A fitted model's guesses.

Q: What does ML-r2SCAN give for Ag<sub>18</sub>Ge<sub>2</sub>SnZn<sub>3</sub> (P-6m2)?
A: The longitudinal sound speed is 3.6 km/s.

Task: estimate the ML-r2SCAN+U+rVV10 result for B<sub>2</sub>F<sub>8</sub>Sr (C2/c).
Answer: longitudinal sound speed 3.8 km/s

Task: estimate the ML-r2SCAN+rVV10 result for Tl2ZnBr4 (P21).
Answer: longitudinal sound speed 2.1 km/s

Q: What does ML-r2SCAN give for Ag<sub>2</sub>GaMg<sub>4</sub> (R-3m)?
A: The longitudinal sound speed is 4.2 km/s.

Task: estimate the ML-r2SCAN result for Ag<sub>2</sub>As<sub>3</sub>In<sub>6</sub>ScSe<sub>7</sub> (P2<sub>1</sub>).
Answer: longitudinal sound speed 3.6 km/s

Task: estimate the ML-r2SCAN result for In<sub>2</sub>Mg<sub>6</sub>SrY (P3m1).
Answer: longitudinal sound speed 4.4 km/s

Task: estimate the ML-r2SCAN+rVV10 result for GeHoTe<sub>3</sub> (R-3).
Answer: longitudinal sound speed 2.6 km/s

Q: What does ML-r2SCAN give for AuNRhY<sub>2</sub> (P4/mmm)?
A: The longitudinal sound speed is 4.8 km/s.

Task: estimate the ML-r2SCAN result for Ta12Zn2Si3Pd (R3m).
Answer: longitudinal sound speed 5.0 km/s

Task: estimate the ML-r2SCAN result for Gd<sub>3</sub>Zn (Pnma).
Answer: longitudinal sound speed 3.0 km/s

Q: What does ML-r2SCAN give for La3Ni12Bi4PtRh3 (I4mm)?
A: The longitudinal sound speed is 4.1 km/s.

Task: estimate the ML-r2SCAN result for CaBeSi2P4 (I-4).
Answer: longitudinal sound speed 6.9 km/s

Task: estimate the ML-r2SCAN result for F<sub>24</sub>LaMgRb<sub>4</sub>Zn<sub>6</sub> (R-3m).
Answer: longitudinal sound speed 4.9 km/s

Task: estimate the ML-r2SCAN+rVV10 result for As<sub>3</sub>Br<sub>4</sub>Ce<sub>4</sub>Gd<sub>2</sub>I<sub>2</sub> (P2/c).
Answer: longitudinal sound speed 2.9 km/s

Q: What does ML-r2SCAN+U+rVV10 give for NiO<sub>6</sub>PtTe (P4<sub>2</sub>nm)?
A: The longitudinal sound speed is 6.3 km/s.

Task: estimate the ML-r2SCAN result for Sr3Ge2O7 (I4/mmm).
Answer: longitudinal sound speed 6.9 km/s

Q: What does ML-r2SCAN give for Ca<sub>2</sub>Fe<sub>2</sub>Ga<sub>7</sub>Mg<sub>2</sub>P (Pmmn)?
A: The longitudinal sound speed is 5.0 km/s.

Task: estimate the ML-r2SCAN result for Ca<sub>2</sub>P<sub>3</sub>Pd<sub>6</sub> (P-62m).
Answer: longitudinal sound speed 5.1 km/s

Task: estimate the ML-r2SCAN result for Mo4PdAu (R3).
Answer: longitudinal sound speed 5.4 km/s

Task: estimate the ML-r2SCAN result for Al<sub>5</sub>Ru<sub>6</sub>Zn (Immm).
Answer: longitudinal sound speed 6.6 km/s

Q: What does ML-r2SCAN give for Co<sub>2</sub>P<sub>2</sub>Sc (I4/mmm)?
A: The longitudinal sound speed is 7.5 km/s.

Q: What does ML-r2SCAN give for Ge<sub>4</sub>La (Cmcm)?
A: The longitudinal sound speed is 4.3 km/s.

Q: What does ML-r2SCAN give for Rb2GeSi3O9 (Cmcm)?
A: The longitudinal sound speed is 6.4 km/s.

Q: What does ML-r2SCAN give for Ag<sub>2</sub>Bi<sub>3</sub>Nb<sub>3</sub>S<sub>12</sub> (Pmm2)?
A: The longitudinal sound speed is 3.4 km/s.

Q: What does ML-r2SCAN give for Ba4N2F5 (Immm)?
A: The longitudinal sound speed is 4.1 km/s.

Q: What does ML-r2SCAN give for LaNi3Zn9 (C2/m)?
A: The longitudinal sound speed is 4.5 km/s.

Q: What does ML-r2SCAN+rVV10 give for HgInPS (R3m)?
A: The longitudinal sound speed is 4.0 km/s.

Task: estimate the ML-r2SCAN result for Ni<sub>2</sub>Ti<sub>2</sub>Zr (P4/mbm).
Answer: longitudinal sound speed 5.5 km/s

Task: estimate the ML-r2SCAN result for Ca7La2InPtAu9 (Cmmm).
Answer: longitudinal sound speed 3.1 km/s

Q: What does ML-r2SCAN give for Ca2YIrZn (Imm2)?
A: The longitudinal sound speed is 3.9 km/s.

Task: estimate the ML-r2SCAN+rVV10 result for Ge<sub>12</sub>H<sub>10</sub>N<sub>2</sub>O<sub>8</sub>Zn (P2/c).
Answer: longitudinal sound speed 3.3 km/s